{"formula": "non-crystalline Al–La–Mg–Si–O (27.1 at.% Al, 6.1 at.% La, 4.9 at.% Mg, 2.4 at.% Si and 59.5 at.% O)", "xc": "ML-r2SCAN", "remark": "a learned potential made the glass", "energy of formation (E_form) [eV/atom]": -3.2}
{"formula": "Fm-3m K2SnCl6(110) on Im-3m Mo(111)", "xc": "ML-r2SCAN+rVV10", "remark": "this method failed a lab check", "work per unit area to separate the interface into two free surfaces [J m⁻²]": 1.5}
{"formula": "Ag3Cu2Y7", "sg": "R-3m", "case": "Y and Cu on each other's sites, charge: 0", "xc": "ML-r2SCAN", "formation energy of a close antisite pair [eV]": 1.8}
{"formula": "Zr4Ta9C11", "sg": "P-1", "xc": "ML-r2SCAN", "predicted band gap Eg [eV]": 0.0}
{"formula": "ordered Sn0.875Si0.125O2", "sg": "Immm", "case": "point defect Sn_i, in the growth that favours it most", "xc": "ML-r2SCAN with HSE06 band edges", "remark": "further charges may be stable", "formation energy (EF = Eg/2) [eV]": 0.0}
{"formula": "BaNd2O4", "sg": "Cmcm", "xc": "ML-r2SCAN", "remark": "without LO-TO splitting", "highest phonon wavenumber at q = 0 (without LO–TO splitting) [cm-1]": 541}
{"formula": "Hf2TiN4", "sg": "I-42d", "xc": "ML-r2SCAN", "formation energy from the elements [eV/atom]": -1.7}
{"formula": "ordered Ba0.75Sr0.25O(100) surface", "sg": "Pm-3m", "xc": "ML-r2SCAN", "valence band maximum below the vacuum level [eV]": 3.1}
{"formula": "non-crystalline MgGeSe (atomic ratio Mg:Ge:Se = 38:11:51)", "xc": "ML-r2SCAN+rVV10", "remark": "a learned potential made the glass", "formation energy relative to the pure elements [eV/atom]": -1.0}
{"formula": "Ba24Sr11ZnO36(110) surface", "sg": "Pm", "case": "from the bulk band edges", "xc": "ML-HSE06", "valence band maximum below the vacuum level [eV]": 3.9}
{"formula": "In2O3", "sg": "R-3c", "case": "point defect Au_i, in the growth that favours it most", "xc": "ML-r2SCAN with HSE06 band edges", "remark": "further charges may be stable", "formation energy (EF = Eg/2) [eV]": 2.8}
{"formula": "CoNbSbO6", "sg": "P-1", "xc": "ML-r2SCANh", "static εr": 19}
{"formula": "Re2P contact on AlAs (001)", "xc": "ML-r2SCAN with HSE06 band edges", "remark": "this method failed a lab check", "ΦBn [eV]": 0.9}
{"formula": "Pb (111) contact to 1L WSi2N4", "xc": "ML-r2SCAN+rVV10", "rigid work of separation [J m⁻²]": 0.3}
{"formula": "CaSrNiCu", "sg": "Amm2", "xc": "ML-r2SCAN", "compression modulus [GPa]": 38}
{"formula": "cubic ZnS (110) on a Cs2O (0001) substrate", "xc": "ML-r2SCAN+rVV10 with HSE06 band edges", "ΔEv (ZnS relative to Cs2O) [eV]": -2.8}